Surrogate-model predictions

[ML-predicted DFT-HSE06] rock-salt magnesium monoxide, vacancy–Y defect pair (V_Mg–Y_Mg) (remark: shallow levels aren't counted): acceptor ionization energy (0/-1) = 0.75 eV
[surrogate DFT-HSE06] diamond-cubic germanium (Fd-3m), Te–vacancy pair (V_Ge–Te_Ge) (remark: shallow levels aren't counted): (-1/-2) double acceptor level above the valence band = 0.43 eV
[estimated DFT-HSE06] diamond cubic elemental silicon (Fd-3m), Sb–K defect pair (Sb_Si–K_Si) (remark: shallow levels aren't counted): (+1/0) donor level above the valence band = 0.33 eV
[ML-estimated DFT-HSE06] wurtzite beryllium monoxide, Ga–As defect pair (Ga_Be–As_Be) (remark: shallow levels aren't counted): (+2/0) transition level above the valence band = 5.11 eV
[estimated DFT-HSE06] α-quartz silicon(IV) oxide (P3_221), Cu–Al defect pair (Cu_Si–Al_Si) (remark: shallow levels aren't counted): acceptor ionization energy (0/-1) = 1.58 eV
[surrogate DFT-HSE06] 2H-moly disulfide (P6_3/mmc), Ti–Ag defect pair (Ti_Mo–Ag_Mo) (remark: shallow levels aren't counted): (-1/-2) double acceptor level above the valence band = 0.76 eV
[ML-predicted DFT-HSE06] HfSiO4 (I41/amd), Cl on O's site next to Ni on Si's site (remark: shallow levels aren't counted): (+1/0) donor level above the valence band = 1.69 eV
[ML-DFT-HSE06] InGaZnO4 (indium gallium zinc oxide) (P2/m), Cr–W defect pair (Cr_i–W_Zn), an ordered alloy (remark: shallow levels aren't counted): (+2/+1) double donor level above the valence band = 2.61 eV
[ML-predicted DFT-HSE06] cubic gallium monophosphide, Cl–C defect pair (Cl_P–C_Ga) (remark: shallow levels aren't counted): acceptor ionization energy (0/-1) = 1.92 eV
[ML-predicted DFT-HSE06] cubic diamond (carbon), S–Nb defect pair (S_C–Nb_C) (remark: shallow levels aren't counted): (+1/0) donor level above the valence band = 3.56 eV
[ML-estimated DFT-HSE06] cubic yttrium sesquioxide, vacancy–Sn defect pair (V_Y–Sn_Y) (remark: shallow levels aren't counted): (+2/+1) double donor level above the valence band = 0.66 eV
[ML-predicted DFT-HSE06] h-boron nitride, Cr–Cl defect pair (Cr_i–Cl_N) (remark: shallow levels aren't counted): (+1/0) donor level above the valence band = 3.85 eV
[ML-DFT-HSE06] wurtzite AlN (P63mc), As on N's site next to Hf on Al's site (remark: shallow levels aren't counted): (+3/+2) triple donor level above the valence band = 0.28 eV
[ML-predicted DFT-HSE06] rutile titanium(IV) oxide, Ni–La defect pair (Ni_i–La_Ti) (remark: shallow levels aren't counted): (+3/+2) triple donor level above the valence band = 0.31 eV
[surrogate DFT-HSE06] sapphire (aluminum(III) oxide), W–In defect pair (W_Al–In_Al) (remark: shallow levels aren't counted): (+1/0) donor level above the valence band = 5.17 eV
[ML-estimated DFT-HSE06] CaF2 (calcium difluoride) (Fm-3m), F–Se defect pair (F_i–Se_F) (remark: shallow levels aren't counted): (+4/+3) transition level above the valence band = 0.24 eV
[surrogate DFT-HSE06] 2H-WS2 (P63/mmc), Ca on W's site next to In on W's site (remark: shallow levels aren't counted): acceptor ionization energy (0/-1) = 0.15 eV
[surrogate DFT-HSE06] hexagonal lanthanum sesquioxide, Cr–Nb defect pair (Cr_i–Nb_La) (remark: shallow levels aren't counted): (+1/0) donor level above the valence band = 3.81 eV
[ML-predicted DFT-HSE06] ZB gallium monoarsenide, Ti–C defect pair (Ti_Ga–C_As) (remark: shallow levels aren't counted): acceptor ionization energy (0/-1) = 0.98 eV
[surrogate DFT-HSE06] monoclinic HfO2 (P21/c), Fe on Hf's site next to Sr on Hf's site (remark: shallow levels aren't counted): (+1/0) donor level above the valence band = 0.51 eV
[ML-estimated DFT-HSE06] HfZrO4 (hafnium zirconate) (Pc), zirconium–hafnium divacancy (V_Zr–V_Hf), an ordered alloy (remark: shallow levels aren't counted): (-3/-4) transition level above the valence band = 2.13 eV
[ML-estimated DFT-HSE06] rutile germanium(IV) oxide (P4_2/mnm), P–Al defect pair (P_O–Al_Ge) (remark: shallow levels aren't counted): (-1/-2) double acceptor level above the valence band = 2.76 eV
[surrogate DFT-HSE06] tetragonal strontium titanium trioxide, Mg–Fe defect pair (Mg_Ti–Fe_Sr) (remark: shallow levels aren't counted): (-1/-2) double acceptor level above the valence band = 1.69 eV
[ML-predicted DFT-HSE06] gallium(III) antimonide-I, H–Co defect pair (H_i–Co_i) (remark: shallow levels aren't counted): (+2/0) transition level above the valence band = 0.11 eV